Estimates, from a fitted model

ML-estimated elastic constant C11 [gigapascals]
GdAl6Co5Ni, 250
KNiI3, 29
Mo3Sb6.7Te0.3, 180
BaBrCl, 55
Ca2.99Ni0.01Fe1.96Al0.04Si3O12, 290
SiPt4 (Pm-3m, no. 221), 320
Fe0.36Ga0.64, 170
As0.85Si0.15, 90
La2Cu3Sb4, 120
Rh0.75Pd0.25 (Fm-3m, no. 225), 350
NbAlOs2, 470
Sr2FeCl2O2, 120
La1.2Sr2.592Pb0.108RuO7.31, 190
GaCu4, 180
TbH2Cl, 110
Gd6C5, 150
GaTiIr, 290
Ag0.9Au0.1, 140
Mn0.96Au0.04, 160
Fe0.87Mn0.13, 200
NiSn2, 160
KCeNi3, 100
GdTi3 (P63/mmc), 120
K2SrMn(PO4)2, 120